Predictions of a model fitted to DFT for possibly hypothetical materials:

## monoclinic Sn6Sc3Ge3N2 in P21/m, no. 11
ML-r2SCAN meta-GGA results
estimated band gap: 0.00 eV

## hexagonal GaN in P63mc, no. 186, Be dopant on a Ga site, Δμ at the growth limit of lowest defect ΔHf
ML-r2SCAN with HSE06 band edges results
remark: further charges may be stable
ΔHf (EF = E_VBM + Eg/2): 1.35 eV

## Zn2Ti3N5 in Cmc21
ML-r2SCAN meta-GGA results
E_form: -1.15 eV atom⁻¹

## BaS3 in P-421m, As on S's site
ML-HSE06 hybrid DFT results
remark: further charges may be stable
(+/0) level relative to the valence band maximum: 0.44 eV

## amorphous Si70N21O9 at 2.220 g/cm³
ML-r2SCAN meta-GGA results
remark: a learned potential made the glass
static dielectric constant ε0: 12.5

## monoclinic Pt5O8 in C2/m, no. 12
ML-r2SCAN+U and HSE06 results
total (electronic + ionic) dielectric constant: 11.4

## silicon aluminum oxynitride glass (Si0.85Al0.15O0.807N0.745)
ML-r2SCAN with HSE06's shift results
remark: a learned potential made the glass; this method failed a lab check
estimated Tauc band gap: 5.24 eV

## triclinic Bi25Co27O(112) slab in P1, no. 1
ML-RPBE results
adsorption energy of CO calculated with the RPBE functional: -1.30 eV

## Zr2Rh on diamond(001)
ML-r2SCAN with HSE06 band edges results
remark: this method failed a lab check
φBn: 4.07 eV

## Zr5Te4/AlSb (001)
ML-r2SCAN meta-GGA results
areal energy density of the interface: 0.46 J m⁻²

## film of Li (110) on orthorhombic perovskite-structured LaScO3 (100)
ML-r2SCAN+rVV10 with HSE06 band edges results
φBn: 1.25 eV

## a-SiO2/a-HfO2 heterostructure with a ternary oxide interlayer of 75 cation% Li and 25 cation% Y
ML-r2SCAN meta-GGA results
remark: a learned potential made the glass; this method failed a lab check; the HfO2 is largely crystalline
ΔVT: -0.757 V

## β-(AlxGa1−x)2O3 (x = 0.125)/β-Al0.75In0.5Ga0.75O3 heterojunction, pseudomorphic on β-AlIn0.25Ga0.75O3(001)
an ML model of a dielectric-dependent hybrid+SOC results
remark: this method failed a lab check
valence band offset Ev(β-Al0.25Ga1.75O3) − Ev(β-Al0.75In0.5Ga0.75O3): -0.14 eV

## monoclinic AuYOSe(011) slab in P21, no. 4
ML-r2SCAN meta-GGA results
ionisation energy: 5.37 eV

## tetragonal BaNaAsSe3 in I-42m, no. 121
ML-r2SCAN meta-GGA results
electronic contribution to the dielectric constant from r2SCAN: 5.82

## ScP on 4H-SiC(0001)
ML-r2SCAN with HSE06 band edges results
remark: this method failed a lab check
φBn: 1.46 eV

## tetragonal InCu2BSe4 in I-42m, no. 121
ML-r2SCANh results
E_form: -0.39 eV atom⁻¹

## Ge0.4S0.39Se0.21 glass
ML-r2SCAN+rVV10 results
remark: a learned potential made the glass
Young's modulus: 23.5 GPa

## Mg3Ti/a-HfO2 gate stack
ML-r2SCAN meta-GGA results
remark: a learned potential made the glass
work of adhesion Wad for rigid separation: 2.04 J m⁻²

## LaAlxLu1−xO3 (x = 0.5)/SrZrxSn1−xO3 (x = 0.75) heterojunction, pseudomorphic on KTa0.75Nb0.25O3(001)
an ML model of a dielectric-dependent hybrid+SOC results
remark: this method failed a lab check
conduction band offset Ec(SrZr0.75Sn0.25O3) − Ec(LaAl0.5Lu0.5O3): -0.94 eV

## β-Al1.25In0.5Ga0.25O3/β-Al1.5Ga0.5O3 on β-Al1.25In0.25Ga0.5O3(−201)
an ML model of a dielectric-dependent hybrid+SOC results
remark: this method failed a lab check
valence band offset Ev(β-Al1.25In0.5Ga0.25O3) − Ev(β-Al1.5Ga0.5O3): 0.55 eV

## trigonal SnSc3Cs3Se2O12 in P321, no. 150, Sc–Cs exchange defect, charge: 0
ML-r2SCAN meta-GGA results
ΔE for site exchange of a nearby atom pair: 3.88 eV

## 2L-HfNbTe4
ML-r2SCAN+rVV10 results
remark: this method failed a lab check
work of separation W_sep: 0.361 J m⁻²

## orthorhombic PbMnSc2 in Cmcm, no. 63
ML-r2SCAN meta-GGA results
plasma frequency: 2.51 eV

## tetragonal NbLaO4 in I41/amd, no. 141, Nb antisite on the La site
ML-r2SCAN with HSE06 band edges results
remark: further charges may be stable
(0/-) level relative to the valence band maximum: 5.27 eV

## aluminum-silicon glass (60 at.% Al and 40 at.% Si)
ML-r2SCAN meta-GGA results
remark: a learned potential made the glass
static dielectric constant ε0: 15.2

## Ag(Se) alloy at 400 K
ML-r2SCAN meta-GGA results
free energy of solute segregation to grain boundaries: -0.36 eV

## film of Be (0001) on rock salt-structured BaO (001)
ML-r2SCAN+rVV10 results
remark: this method failed a lab check
W_sep: 0.84 J m⁻²

## Ag17Bi in C2/m
ML-r2SCAN meta-GGA results
bulk modulus: 96 GPa

## bilayer BiS3
ML-r2SCAN+rVV10 results
remark: this method failed a lab check
work of separation W_sep: 0.311 J m⁻²

## Pnma NiGe(101) on P63/mmc WSe2(0001)
ML-r2SCAN+rVV10 with HSE06 band edges results
remark: this method failed a lab check
φBn: 0.62 eV

## Be3AlN3 in R-3, N vacancy, in the growth that favours it most
ML-r2SCAN with HSE06 band edges results
remark: further charges may be stable
ΔHf (EF = E_VBM + Eg/2): 2.00 eV